| crystal | symmetry | theory | width of the hyperbolic region [eV] |
|---|---|---|---|
| MnIrZnGa | No. 131 | ML-r2SCAN | 0.000 |
| Sr₆La₂Ga₃FePd₄ | No. 31 | ML-r2SCAN | 0.000 |
| Al₄Ga₄Fe₅Ge₂Ir₅ | No. 164 | ML-r2SCAN | 0.000 |
| Mg4In3Ga6Au35N2 | I4/mmm | ML-r2SCAN | 0.000 |
| Zr₈ON₄ | No. 115 | ML-r2SCAN | 0.000 |
| Zr₂Ru₅CrGe₂ | No. 127 | ML-r2SCAN | 0.000 |
| Ba₂Pt₄SnSb₃ | No. 115 | ML-r2SCAN | 0.000 |
| Mo₂LaO | No. 141 | ML-r2SCAN | 0.000 |
| SrCaNiSb₄C₃ | No. 6 | ML-r2SCAN | 0.381 |
| Ta₈Ti₃AlBi₆P₂ | No. 6 | ML-r2SCAN | 0.000 |
| Zr₅Si₂Sr₂ | No. 64 | ML-r2SCAN | 0.000 |
| Hf₃TiC₂O₂ | No. 156 | ML-r2SCAN | 0.000 |
| Mg₂InPd₂Pt₇ | No. 166 | ML-r2SCAN | 0.000 |
| Ti6Be3CuNi5Pt5 | Immm | ML-r2SCAN | 0.000 |
| Y₃AuB₇ | No. 63 | ML-r2SCAN | 0.000 |
| Zr₃Cu₆Au₅ | No. 71 | ML-r2SCAN | 0.000 |
| Ti3Ir3Al2 | R-3m | ML-r2SCAN | 0.000 |
| CrRh6Zn5 | Cmmm | ML-r2SCAN | 0.000 |
| MgVPd₁₄ | No. 123 | ML-r2SCAN | 0.000 |
| RuCu3 | I4/mmm | ML-r2SCAN | 0.000 |
| GaCo2Pd4Pt2F5 | C2/m | ML-r2SCAN | 0.322 |
| CrNi₂Ga₂ | No. 12 | ML-r2SCAN | 0.000 |
| TaYRhAu | No. 99 | ML-r2SCAN | 0.000 |
| CaSc2Sn3 | Cmcm | ML-r2SCAN | 0.000 |
| Ni₅CuZn₃ | No. 189 | ML-r2SCAN | 0.000 |
| Sr2RuCaP | P4/mmm | ML-r2SCAN | 0.000 |
| Ti₆Fe₃Pd₆Pt₃W₂ | No. 194 | ML-r2SCAN | 0.000 |
| Zr2NbRh5 | Pbam | ML-r2SCAN | 0.000 |
| Nd₁₄Sm₂HfVAg₇Rh₇ | No. 25 | ML-r2SCAN | 0.000 |
| Hf₅Ru₆Sn | No. 71 | ML-r2SCAN | 0.000 |
| YAg₆Mg₆ | No. 71 | ML-r2SCAN | 0.000 |
| Mg₃In₂Sn₂ | No. 12 | ML-r2SCAN | 0.000 |